Machine-learning estimates for known or invented materials:

Task: estimate the ML model of a dielectric-dependent hybrid with spin–orbit coupling result for the junction between LaScO3 and CaSnO3, (001) orientation, at the in-plane lattice constant of GdScO3 (remark: this method failed a lab check).
Answer: Ev(LaScO3) - Ev(CaSnO3) 0.86 eV

Task: estimate the ML-r²SCAN with HSE06's shift result for a-Sr-Hf-O (cation ratio Sr:Hf = 56:44) (remark: a learned potential made the glass; this method failed a lab check).
Answer: predicted Tauc-plot optical bandgap 5.12 eV

Task: estimate the ML-DFT-r2SCAN result for the rhodium silicide RhSi3 [Cmce].
Answer: formation energy -0.27 eV atom⁻¹

Q: What does an ML model of a dielectric-dependent hybrid with spin–orbit coupling give for the junction between PbSnO3 and KNb0.5Ta0.5O3, (001) orientation, at the in-plane lattice constant of SrTiO3 (remark: this method failed a lab check)?
A: The Ec(KTa0.5Nb0.5O3) - Ec(PbSnO3) is -0.49 eV.

Q: What does ML-DFT-r2SCAN give for BIr2La16Rh15Sc [Pmm2] (remark: without LO-TO splitting)?
A: The top zone-centre optical mode is 274 cm⁻¹.

Q: What does ML-DFT-r2SCAN give for intermetallic Ti4VGa3 [Pmmm]?
A: The elastic shear modulus is 61 GPa.

Q: What does ML-DFT-r2SCAN give for Al3BN4 [Pmn2_1]?
A: The predicted band gap Eg is 5.04 eV.

Task: estimate the ML-r²SCAN with hybrid band edges result for amorphous Si0.6In0.4O1.8 on monolayer MoS2 (remark: a learned potential made the glass; this method failed a lab check).
Answer: Ec(Si0.6In0.4O1.8) - Ec(MoS2) 0.61 eV

Task: estimate the ML-r²SCAN+rVV10 result for amorphous Si46Ga45Sn9 oxide (remark: a learned potential made the glass).
Answer: formation energy -2.40 eV atom⁻¹

Task: estimate the ML-r²SCAN+rVV10 with HSE06 band edges result for orthorhombic Si2N2O(100) covered by bcc K(110) (remark: this method failed a lab check).
Answer: n-SBH 2.87 eV

Task: estimate the ML-DFT-r2SCAN result for As2SiZn (001) [I-42d] (from the bulk band edges).
Answer: E_vac − E_VBM 5.43 eV

Q: What does ML-r²SCAN with HSE06 band edges give for S incorporated on the O sublattice (S_O) in barium manganese platinum oxide BaMnPtO6 [P312] (remark: further charges may be stable)?
A: The transition level ε(1+/0) measured from the VBM is 0.80 eV.

Q: What does ML-RPBE give for BaCuI2Lu2O4 (010) [Cccm]?
A: The RPBE adsorption energy of H is 0.20 eV.

Task: estimate the ML-HSE06 with spin–orbit coupling result for the junction between Ga0.125Al0.875As and GaSb0.1875As0.8125, (001) orientation, at the in-plane lattice constant of In0.1875Ga0.8125As (remark: this method failed a lab check).
Answer: Ec(GaAs0.8125Sb0.1875) - Ec(Al0.875Ga0.125As) -0.25 eV

Task: estimate the ML-r²SCAN with HSE06 band edges result for a Zr2Rh/AlGaAs2(110) Schottky junction (remark: this method failed a lab check).
Answer: n-SBH 0.70 eV

Q: What does ML-DFT-r2SCAN give for GeTe5 [P2/m]?
A: The predicted band gap Eg is 0.00 eV.

Task: estimate the ML-r²SCAN+rVV10 with HSE06 band edges result for Fd-3m Si(100) on I-43d Bi4Ge3O12(100), fit 2.
Answer: Ev(Si) - Ev(Bi4Ge3O12) 2.39 eV

Q: What does ML-DFT-r2SCAN give for CeCsDyS7Sb2 [C2] (remark: 4f levels left out)?
A: The predicted band gap Eg is 0.79 eV.

Q: What does ML-DD-RSH-CAM give for Pb incorporated on the Li sublattice (Pb_Li) in LiClO4·H2O [C2/c] (remark: further charges may be stable)?
A: The transition level ε(1+/0) measured from the VBM is 7.81 eV.

Task: estimate the ML-r²SCAN+rVV10 result for Y5PdTe4 [I4/m].
Answer: elastic shear modulus 31.0 GPa

Q: What does ML-DD-RSH-CAM give for O vacancy in Y2O2Te [P-3m1] (remark: further charges may be stable)?
A: The transition level ε(1+/0) measured from the VBM is 1.27 eV.

Task: estimate the ML-r²SCAN+U+rVV10 result for RbMn2Cl5 [Pmna].
Answer: effective hole mass 8.6 m0

Task: estimate the ML-HSE06 with spin–orbit coupling result for the junction between GaN and In0.3125Al0.3125Ga0.375N, (0001) orientation, at the in-plane lattice constant of ZnO (remark: this method failed a lab check).
Answer: Ec(In0.3125Al0.3125Ga0.375N) - Ec(GaN) -0.41 eV

Q: What does ML-DFT-r2SCAN give for NbSn2 on GaAs(001)?
A: The interface energy per unit area is 0.87 J/m2.